Estimated by a model fitted to DFT

crystal; symmetry; case; method; remark; result
SiC; P63mc; As migration by the interstitial mechanism, 4H, charge 0; estimated r2SCAN; -; migration barrier 1.81 eV
SiO2; No. 154; migration of the Ga interstitial, α-quartz, q = +3; estimated HSE06; -; migration barrier 0.18 eV
Ga2O3; No. 12; migration of the Ta interstitial, β-phase, q = +1; ML-estimated HSE06; -; migration barrier 1.35 eV
m-HfO2; -; pair made of C in an interstitial position and Ba on the Hf site; ML-estimated HSE06; shallow levels aren't counted; ε(-/2-) − Ev 3.51 eV